1. Ba₄Nb₆O₁₉ (I23): ML-r²SCAN (remark: without LO-TO splitting) highest zone-center phonon frequency 846 cm⁻¹
2. Rh₄SiTi₃ (P3̄): ML-r²SCAN (remark: without LO-TO splitting) highest zone-center phonon frequency 340 cm⁻¹
3. Al₅SbSe₈ (C2): ML-r²SCAN (remark: without LO-TO splitting) highest zone-center phonon frequency 416 cm⁻¹
4. BaCuF₈Zn₂ (P1̄): ML-r²SCAN (remark: without LO-TO splitting) highest zone-center phonon frequency 530 cm⁻¹
5. MgSSc₃ (Pm3̄m): ML-r²SCAN (remark: without LO-TO splitting) highest zone-center phonon frequency 350 cm⁻¹
6. GeS₄Si (I4̄): ML-r²SCANh (remark: without LO-TO splitting) highest zone-center phonon frequency 529 cm⁻¹
7. AgBiO₆Zn₂ (P2₁/c): ML-r²SCAN (remark: without LO-TO splitting) highest zone-center phonon frequency 642 cm⁻¹
8. Bi₂O₄Sr (I4/mmm): ML-r²SCAN (remark: without LO-TO splitting) highest zone-center phonon frequency 537 cm⁻¹
9. Cs₂O₄PbZn (I4̄): ML-r²SCAN (remark: without LO-TO splitting) highest zone-center phonon frequency 605 cm⁻¹
10. SrAsF6 (P-1): ML-r²SCAN+U (remark: without LO-TO splitting) highest zone-center phonon frequency 610 cm⁻¹
11. CrFe₂NiO₆ (R3): ML-r²SCAN (remark: without LO-TO splitting) highest zone-center phonon frequency 650 cm⁻¹
12. AsS₂Sc₄Se (P2/m): ML-r²SCAN (remark: without LO-TO splitting) highest zone-center phonon frequency 318 cm⁻¹